# Learned estimates of DFT results for materials that may not exist

With ML-r²SCAN+rVV10 with HSE06 band edges, we obtain for a cesium (110) [Im-3m]/indium monoselenide (0001) [R3m] Schottky contact (remark: this method failed a lab check) an electron barrier of -0.08 eV.
Calculations on a dilute Cu impurity in tetragonal Ge (I41/amd, tetragonal) with ML-DFT (r2SCAN) yield a heat of solution from its element of 0.72 eV.
With ML-r²SCAN with HSE06 band edges, we obtain for a phosphorus dopant on an oxygen site in orthorhombic BaCO3 (Pnma, orthorhombic) (remark: further charges may be stable) a transition level above valence band (0/-1) of 3.59 eV.
Calculations on hexagonal NaY3SiSe7 (P63, hexagonal) with ML-DFT (r2SCAN) (remark: without LO-TO splitting) yield a highest zone-center phonon of 439 cm-1.